Machine-learning estimates, not calculations

Task: estimate the ML-estimated r2SCAN+rVV10 result for NbGa3(001) [I4/mmm] on Pd(110) [Fm-3m].
Answer: separation work 4.12 J/m^2

Q: What does ML-estimated r2SCAN+rVV10 give for P63/mmc Zn(0001) on Fd-3m HfMo2(100)?
A: The separation work is 3.37 J/m^2.

Q: What does ML-estimated r2SCAN+rVV10 give for P63/mmc La(0001) on I4/mmm In(001)?
A: The separation work is 2.04 J/m^2.

Q: What does ML-estimated r2SCAN+rVV10 give for LaZn5(11-21) [P6/mmm] on TaSi2(10-11) [P6422]?
A: The separation work is 2.64 J/m^2.

Task: estimate the ML-estimated r2SCAN+rVV10 result for Zr2Si(101) [I4/mcm] on BeAl2O4(100) [Pnma] (remark: this method failed a lab check: work of separation).
Answer: separation work 2.43 J/m^2

Q: What does ML-estimated r2SCAN+rVV10 give for ZnSnAs2(110) [I-42d] on WS2(0001) [P63/mmc]?
A: The separation work is 0.23 J/m^2.

Task: estimate the ML-estimated r2SCAN+rVV10 result for Mo2B(001) [I4/mcm] on ZrTe3(001) [P21/m].
Answer: separation work 2.55 J/m^2

Task: estimate the ML-estimated r2SCAN+rVV10 result for C2/m NbAs2(20-1) on Pbam Ti9Se2(010).
Answer: separation work 2.44 J/m^2

Task: estimate the ML-estimated r2SCAN+rVV10 result for Ir3Si(110) [I4/mcm] on K2PtS2(011) [Immm] (remark: this method failed a lab check: work of separation).
Answer: separation work 1.48 J/m^2

Task: estimate the ML-estimated r2SCAN+rVV10 result for MoB(001) [I41/amd] on GeAsSe(001) [Pnna] (remark: this method failed a lab check: work of separation).
Answer: separation work 0.92 J/m^2

Task: estimate the ML-estimated r2SCAN+rVV10 result for R-3m Sb(0001) on P21/c Bi2O3(010) (remark: this method failed a lab check: work of separation).
Answer: separation work 0.27 J/m^2

Task: estimate the ML-estimated r2SCAN+rVV10 result for CuAl2(101) [I4/mcm] on PdCoO2(01-15) [R-3m].
Answer: separation work 3.46 J/m^2

Task: estimate the ML-estimated r2SCAN+rVV10 result for MoO3(100) [Pnma] on MgGeO3(110) [C2/c].
Answer: separation work 0.32 J/m^2

Q: What does ML-estimated r2SCAN+rVV10 give for P63/mmc Mg(0001) on I4/mcm W2B(001)?
A: The separation work is 3.04 J/m^2.

Q: What does ML-estimated r2SCAN+rVV10 give for Co2MnSi(110) [Fm-3m] on PtSn2(111) [Fm-3m]?
A: The separation work is 2.06 J/m^2.

Task: estimate the ML-estimated r2SCAN+rVV10 result for Ir3Si(101) [I4/mcm] on ZnSiN2(100) [Pna21] (remark: this method failed a lab check: work of separation).
Answer: separation work 2.7 J/m^2

Q: What does ML-estimated r2SCAN+rVV10 give for RuAs2(101) [Pnnm] on GaSb(110) [F-43m]?
A: The separation work is 1.43 J/m^2.

Task: estimate the ML-estimated r2SCAN+rVV10 result for Pa-3 PdAs2(100) on P63/mmc NiSb(10-11).
Answer: separation work 1.97 J/m^2

Q: What does ML-estimated r2SCAN+rVV10 give for C2/m TaTe2(20-1) on P63/mmc Hf(10-11)?
A: The separation work is 2.04 J/m^2.

Q: What does ML-estimated r2SCAN+rVV10 give for WC(11-20) [P-6m2] on AlGa3N4(010) [Cm] [wurtzite (11-20)] (remark: this method failed a lab check: work of separation)?
A: The separation work is 2.91 J/m^2.

Q: What does ML-estimated r2SCAN+rVV10 give for Pm-3m NdHg(110) on R-3m CaCN2(11-20) (remark: this method failed a lab check: work of separation)?
A: The separation work is 0.94 J/m^2.

Q: What does ML-estimated r2SCAN+rVV10 give for RuAl(100) [Pm-3m] on MoSi2(101) [I4/mmm]?
A: The separation work is 5.84 J/m^2.

Task: estimate the ML-estimated r2SCAN+rVV10 result for P-421m AgYTe2(100) on Fm-3m LiCl(100).
Answer: separation work 0.17 J/m^2

Q: What does ML-estimated r2SCAN+rVV10 give for PdSb2(111) [Pa-3] on RuTe2(111) [Pa-3] (remark: this method failed a lab check: work of separation)?
A: The separation work is 1.88 J/m^2.